# Learned estimates of DFT results for known or invented materials (not first-principles results)

| Compound | Theory | Remark | ΔE_form [eV/atom] |
|---|---|---|---|
| Sb-Se-P glass (26 at.% Se and 14 at.% P, balance Sb) | ML-r2SCAN+rVV10 | a learned potential made the glass | 0.03 |
| non-crystalline Fe-Si-Co (16 at.% Si and 8 at.% Co, balance Fe) | ML-r²SCAN | a learned potential made the glass | -0.04 |
| amorphous P91Nb9 oxide | ML-r2SCAN+rVV10 | a learned potential made the glass | -2.25 |
| hafnium tantalum silicon oxide glass (Hf0.79Ta0.14Si0.07O2.07) | ML-r2SCAN+rVV10 | a learned potential made the glass | -3.57 |
| BCaAlON glass (25 at.% B, 22.5 at.% Ca, 1.5 at.% Al, 28.6 at.% O and 22.4 at.% N) | ML-r2SCAN+rVV10 | a learned potential made the glass | -2.20 |
| B-Zr-H glass (47 at.% Zr and 4 at.% H, balance B, mass density 2.360 g cm⁻³) | ML-r2SCAN+rVV10 | a learned potential made the glass | -0.31 |
| SiBON glass (33.9 at.% Si, 2.5 at.% B, 47.7 at.% O and 15.9 at.% N) | ML-r2SCAN+rVV10 | a learned potential made the glass | -2.37 |
| non-crystalline Ca-B-Sc (18 at.% B and 11 at.% Sc, balance Ca) | ML-r²SCAN | a learned potential made the glass | 0.01 |
| amorphous Ti78Bi22 oxide | ML-r2SCAN+rVV10 | a learned potential made the glass | -2.94 |
| phosphorus aluminum oxide glass (Al/(P+Al) = 0.44) | ML-r2SCAN+rVV10 | a learned potential made the glass | -2.73 |
| amorphous Ga34Zn14Te52 | ML-r2SCAN+rVV10 | a learned potential made the glass | -0.33 |
| S-Sn-Ga glass (27 at.% Sn and 12 at.% Ga, balance S) | ML-r2SCAN+rVV10 | a learned potential made the glass | -0.42 |
| Sb-Ge-Te glass (33 at.% Ge and 29 at.% Te, balance Sb) | ML-r2SCAN+rVV10 | a learned potential made the glass | 0.10 |
| Se-S-Mg glass (21 at.% S and 12 at.% Mg, balance Se) | ML-r2SCAN+rVV10 | a learned potential made the glass | -0.15 |
| amorphous Hf57La43 oxide | ML-r2SCAN+rVV10 | a learned potential made the glass | -3.77 |
| lead zirconium aluminum oxide glass (Zr/(Pb+Zr+Al) = 0.37, Al/(Pb+Zr+Al) = 0.16) | ML-r2SCAN+rVV10 | a learned potential made the glass | -2.61 |
| Si-Te-S glass (30 at.% Te and 29 at.% S, balance Si) | ML-r2SCAN+rVV10 | a learned potential made the glass | -0.22 |
| Ge-Te-Ga glass (31 at.% Te and 25 at.% Ga, balance Ge) | ML-r2SCAN+rVV10 | a learned potential made the glass | -0.03 |
| indium yttrium zinc oxide glass (Y/(In+Y+Zn) = 0.24, Zn/(In+Y+Zn) = 0.2) | ML-r2SCAN+rVV10 | a learned potential made the glass | -2.23 |
| S-Ge-Si-Sn glass (25 at.% Ge, 9 at.% Si and 3 at.% Sn, balance S) | ML-r2SCAN+rVV10 | a learned potential made the glass | -0.37 |
| Co-N-Hf glass (26 at.% N and 9 at.% Hf, balance Co) | ML-r²SCAN | a learned potential made the glass | -0.06 |
| zirconium yttrium silicon oxide glass (Y/(Zr+Y+Si) = 0.29, Si/(Zr+Y+Si) = 0.1) | ML-r2SCAN+rVV10 | a learned potential made the glass | -3.66 |
| zirconium calcium oxide glass (Zr0.91Ca0.09O1.91) | ML-r2SCAN+rVV10 | a learned potential made the glass | -3.65 |
| Ga-Te-As glass (23 at.% Te and 15 at.% As, balance Ga) | ML-r2SCAN+rVV10 | a learned potential made the glass | -0.08 |